Surrogate-model predictions

| formula | theory | remark | result |
|---|---|---|---|
| hexagonal Ta₄AlC₃(0001)/tetragonal CdGeAs₂(100) stack | ML-predicted r2SCAN+rVV10 | this method failed a lab check: work of separation | work of separation (WoS) 2.97 J m⁻² |
| rhombohedral ZnGeO₃(0001)/rhombohedral InF₃(0001) stack | ML-predicted r2SCAN+rVV10 | - | work of separation (WoS) 0.84 J m⁻² |
| cubic La(110)/monoclinic ScTaO₄(010) stack | ML-predicted r2SCAN+rVV10 | this method failed a lab check: work of separation | work of separation (WoS) 1.36 J m⁻² |
| cubic V₃Sb(110)/cubic Ag₂O(110) stack | ML-predicted r2SCAN+rVV10 | this method failed a lab check: work of separation | work of separation (WoS) 5.13 J m⁻² |
| perovskite Ti₃AlC(111)/hexagonal InN(101̄0) stack | ML-predicted r2SCAN+rVV10 | this method failed a lab check: work of separation | work of separation (WoS) 3.77 J m⁻² |
| cubic Si(111)/antifluorite Na₂O(111) stack | ML-predicted r2SCAN+rVV10 | - | work of separation (WoS) 1.11 J m⁻² |
| cubic CoSi(100)/tetragonal ZnGa₂Te₄(100) stack | ML-predicted r2SCAN+rVV10 | this method failed a lab check: work of separation | work of separation (WoS) 0.96 J m⁻² |
| Pnnm OsAs2(010) on P-421m BaSe3(001) | ML-predicted r2SCAN+rVV10 | - | work of separation (WoS) 1.11 J m⁻² |
| trigonal Er₂O₂Se(0001)/trigonal HfSe₂(0001) stack | ML-predicted r2SCAN+rVV10 | - | work of separation (WoS) 0.47 J m⁻² |
| cubic Fe(100)/cubic LaZn(100) stack | ML-predicted r2SCAN+rVV10 | - | work of separation (WoS) 3.07 J m⁻² |
| fcc Co(100)/orthorhombic Ba₂ZnAs₂(110) stack | ML-predicted r2SCAN+rVV10 | this method failed a lab check: work of separation | work of separation (WoS) 1.22 J m⁻² |
| Sr(001)/VSi-ended A15-type V₃Si(001) interface | ML-predicted r2SCAN+rVV10 | this method has passed no lab check, and failed one on pairs that react | interfacial cleavage energy 1.95 J m⁻² |
| orthorhombic Ti₆Ge₅(011)/rhombohedral Y₂C(0001) stack | ML-predicted r2SCAN+rVV10 | - | work of separation (WoS) 2.43 J m⁻² |
| rhombohedral Ni₃S₂(101̄1)/fcc Au(100) stack | ML-predicted r2SCAN+rVV10 | - | work of separation (WoS) 1.67 J m⁻² |
| orthorhombic CoB(210)/tetragonal AlGaAs₂(001) [zincblende (100)] stack | ML-predicted r2SCAN+rVV10 | this method failed a lab check: work of separation | work of separation (WoS) 1.74 J m⁻² |
| cubic CdTe(110)/perovskite CaSnO₃(100) stack | ML-predicted r2SCAN+rVV10 | - | work of separation (WoS) 0.51 J m⁻² |